Machine-learning estimates, not calculations

| Crystal | Functional | Remark | Result |
|---|---|---|---|
| Fe (110)–YSi (010) interface | ML-predicted r2SCAN+rVV10 | this method has passed no lab check, and failed one on pairs that react | interfacial cleavage energy 2.67 J m-2 |
| tetragonal Zr3Te (101)/bcc Mo (110) interface | ML-predicted r2SCAN+rVV10 | - | work of separation (WoS) 3.38 J m-2 |
| cubic HfRu (110)/fcc Rh (111) interface | ML-predicted r2SCAN+rVV10 | - | work of separation (WoS) 5.1 J m-2 |
| cubic V3Si (110)/hexagonal NbAu2 (10-11) interface | ML-predicted r2SCAN+rVV10 | - | work of separation (WoS) 4.19 J m-2 |
| orthorhombic SrGd2O4 (001)/wurtz-stannite AgCd2GaS4 (100) interface | ML-predicted r2SCAN+rVV10 | - | work of separation (WoS) 0.68 J m-2 |
| cubic Lu2Ti2O7 (110)/cubic Tl2PtCl6 (110) interface | ML-predicted r2SCAN+rVV10 | - | work of separation (WoS) 0.54 J m-2 |
| I4/mmm Pt2Si(112) on F-43m LiZnP(110) | ML-predicted r2SCAN+rVV10 | this method failed a lab check: work of separation | work of separation (WoS) 1.92 J m-2 |
| antifluorite Be2C (111)/trigonal CaMg2N2 (0001) interface | ML-predicted r2SCAN+rVV10 | - | work of separation (WoS) 0.75 J m-2 |
| Fm-3m Al(110) on Pnma SrZrO3(001) | ML-predicted r2SCAN+rVV10 | this method failed a lab check: work of separation | work of separation (WoS) 1.72 J m-2 |
| orthorhombic LaRh (010)/tetragonal LaOBr (001) interface | ML-predicted r2SCAN+rVV10 | this method failed a lab check: work of separation | work of separation (WoS) 0.52 J m-2 |
| Pnma IrGe(001) on P6322 Ni3N(10-11) | ML-predicted r2SCAN+rVV10 | - | work of separation (WoS) 3.78 J m-2 |
| cubic Laves phase YNi2 (110)/orthorhombic VB (010) interface | ML-predicted r2SCAN+rVV10 | - | work of separation (WoS) 4.5 J m-2 |
| I4/mcm Ta2Ni(211) on Cmcm BaPd(010) | ML-predicted r2SCAN+rVV10 | - | work of separation (WoS) 2.05 J m-2 |
| L12 VIr3 (111)/hexagonal NbAu2 (10-10) interface | ML-predicted r2SCAN+rVV10 | - | work of separation (WoS) 5.31 J m-2 |
| Ce(111) on B-ended W2B(001) (CuAl2 structure) | ML-predicted r2SCAN+rVV10 | this method has passed no lab check, and failed one on pairs that react | interfacial cleavage energy 3.52 J m-2 |
| tetragonal Sr2Nb5O9 (001)/α-Mg3Sb2 (0001) interface | ML-predicted r2SCAN+rVV10 | this method failed a lab check: work of separation | work of separation (WoS) 1.34 J m-2 |
| P41212 Ti5Si4(101) on Fm-3m Rh(110) | ML-predicted r2SCAN+rVV10 | - | work of separation (WoS) 5.51 J m-2 |
| half-Heusler LiZnP (110)/tetragonal PbTiO3 (210) interface | ML-predicted r2SCAN+rVV10 | - | work of separation (WoS) 1.13 J m-2 |
| tetragonal CuInS2 (101)/cubic CdSe (110) interface | ML-predicted r2SCAN+rVV10 | - | work of separation (WoS) 0.71 J m-2 |
| Fm-3m Pt(110) on Pm-3m ScAl3(100) | ML-predicted r2SCAN+rVV10 | - | work of separation (WoS) 5.55 J m-2 |
| cubic CeO2 (111)/SiO2 (101) (P4_12_12) interface | ML-predicted r2SCAN+rVV10 | - | work of separation (WoS) 2.35 J m-2 |
| orthorhombic AlInN2 (100) [wurtzite (11-20)]/hexagonal K3Sb (0001) interface | ML-predicted r2SCAN+rVV10 | - | work of separation (WoS) 0.64 J m-2 |
| P4/mmm NbIr(110) on P21/c ZnAs2(100) | ML-predicted r2SCAN+rVV10 | this method failed a lab check: work of separation | work of separation (WoS) 2.43 J m-2 |
| oP10-CrB4 (100)/rock-salt InTe (110) interface | ML-predicted r2SCAN+rVV10 | - | work of separation (WoS) 2.31 J m-2 |
| Fm-3m CeO2(110) on I-42d CuGaS2(101) | ML-predicted r2SCAN+rVV10 | - | work of separation (WoS) 0.84 J m-2 |
| tetragonal CuInS2 (103)/tetragonal La2Pd2O5 (100) interface | ML-predicted r2SCAN+rVV10 | - | work of separation (WoS) 1.32 J m-2 |
| P4/nmm Ta2Se(001) on P63/mmc GaSe(0001) | ML-predicted r2SCAN+rVV10 | this method failed a lab check: work of separation | work of separation (WoS) 0.34 J m-2 |
| cubic TiN (100)/cubic TbHg (100) interface | ML-predicted r2SCAN+rVV10 | - | work of separation (WoS) 2.15 J m-2 |
| orthorhombic TaNi3 (010)/B2 TiRe (110) interface | ML-predicted r2SCAN+rVV10 | - | work of separation (WoS) 5.17 J m-2 |
| Ce (111)–Ti2N (101) interface | ML-predicted r2SCAN+rVV10 | this method has passed no lab check, and failed one on pairs that react | interfacial cleavage energy 2.86 J m-2 |
| orthorhombic IrSi (010)/tetragonal AlInP2 (100) [zincblende (110)] interface | ML-predicted r2SCAN+rVV10 | this method failed a lab check: work of separation | work of separation (WoS) 2.08 J m-2 |
| hexagonal perovskite Ba5Ta4O15 (0001)/hexagonal MoS2 (0001) interface | ML-predicted r2SCAN+rVV10 | - | work of separation (WoS) 0.39 J m-2 |